{"compound": "Rb2Co(SO4)2·6H2O", "space_group": "P2_1/c", "method": "ML-r2SCAN+U shifted to the HSE06 gap", "refractive index at long wavelengths": 1.51}
{"compound": "NbCrAuO6", "space_group": "P-31c", "method": "ML-DFT (r2SCAN)", "spin polarisation at Fermi level [%]": 100}